Surrogate-model predictions for materials that may not exist:

[ML-r2SCAN] HgCs2O2 (I4/mmm): r2SCAN high-frequency relative permittivity = 3.1
[ML-HSE06] amorphous Si0.12As0.48Te0.4 (remark: a learned potential made the glass): predicted E_gap (excl. tail states) = 1.5 eV
[an ML model of the study of a defect (r2SCAN, against HSE06's band edges)] HfSr2GeO6 (I4/m), copper interstitial (Cu_i) (remark: further charges may be stable): formation energy of the defect with the Fermi level at mid-gap, under growth conditions that favour it = 4.5 eV
[ML-r2SCAN] Mg dissolved in Ir at 800 K: Gibbs free energy of grain boundary segregation = -0.4 eV
[ML-r2SCAN+rVV10] Pnma Sb2Se3(100) on P63mc AlN(11-20) (remark: this method failed a lab check): work per unit area to separate the interface into two free surfaces = 0.5 J/m²
[ML-r2SCAN+D3] amorphous Ga0.1As0.82Sb0.08 (remark: a learned potential made the glass): formation energy per atom (ΔEf) = -0.1 eV/atom
[ML-r2SCAN with HSE06 band edges] TaLuO4 (I41/a), substitutional tungsten impurity at the tantalum site (W_Ta) (remark: further charges may be stable): donor level (+/0) above Ev = 4.0 eV
[ML-r2SCAN+D3] amorphous As0.48Se0.52 (remark: a learned potential made the glass): formation energy per atom (ΔEf) = 0.0 eV/atom
[ML-HSE06] Cu6Ga8V4Nd2O29 (R3m): optical dielectric constant = 5.1
[ML-r2SCAN] C15H19IN2O4S2 (Imm2): bulk elastic modulus = 10 GPa
[ML-r2SCAN+rVV10] Tc2CaO8 (P-3m1): electron band mass = 2.3 mₑ
[ML-r2SCAN+rVV10 with HSE06 band edges] monolayer α-In2Se3 (tetrahedral In down) on VS2 (remark: this method failed a lab check): n-type SBH = 1.3 eV